Output of a DFT surrogate for possibly hypothetical materials (not calculations)

ML-r2SCAN+rVV10 gives Cu₃SbBi (space group C2/m) a bare plasma frequency ωpl of 4.96 eV.
ML-r2SCAN+rVV10 predicts that amorphous Ge₀.₄₈Si₀.₁₉Se₀.₃₃ (remark: a learned potential made the glass) has a ΔE_form of -0.03 eV per atom.
ML-r2SCAN with HSE06's shift predicts that amorphous Zr67Si22B11 oxide (remark: a learned potential made the glass; this method failed a lab check) has an estimated optical band gap Eg from the Tauc plot of 5.31 eV.
ML-r²SCAN predicts that the interface between Re₃Os and ZrO₂, interfacial oxygen 2 nm⁻² (remark: a learned potential made the glass) has an unrelaxed work of separation of 2.67 J/m2.